Within ML-r2SCAN+rVV10 with HSE06 band edges, Ge on S's site in Ag2In2Te3S in C2 (remark: further charges may be stable) is found to have a (0/-1) acceptor level above the valence band of 0.7 eV.

Within ML-r2SCAN with HSE06 band edges, a vacancy on the Rh sublattice (VRh) in cubic RhPS in P2$_{1}$3 (remark: further charges may be stable) is found to have a (0/-1) acceptor level above the valence band of 1.1 eV.